Surrogate-model predictions

Compound	Theory	Remark	Work per unit area to separate the interface into two free surfaces [J/m2]
Pnnm OsP2(001) on P63/mmc ScAl3C3(0001)	ML-r2SCAN+rVV10	-	1.9
trigonal HfS₂(0001)/hexagonal K₃Bi(101̄0)	ML-r2SCAN+rVV10	-	0.51
TiAl3-type NbGa₃(001)/hexagonal GaN(112̄0)	ML-r2SCAN+rVV10	this method failed a lab check: work of separation	2.34
B2 NdHg(110)/CsCl-type VTc(111)	ML-r2SCAN+rVV10	-	3.15